{"compound": "junction between Sr₀.₅Ba₀.₅HfO₃ and Y₀.₅Bi₀.₅Sc₀.₂₅In₀.₇₅O₃, coherently strained to (001)-oriented PrScO₃", "method": "an ML model of a dielectric-dependent hybrid with spin–orbit coupling", "remark": "this method failed a lab check", "electron barrier from the first layer into the second [eV]": -0.48}